Approximate values from a learned model for known or invented materials

GaF₃(0001) [R3̄c] covered by Au(111) [Fm3̄m], coincidence cell 2 | ML-r2SCAN+rVV10 with HSE06 band edges (remark: this method failed a lab check) | electron barrier: 2.11 eV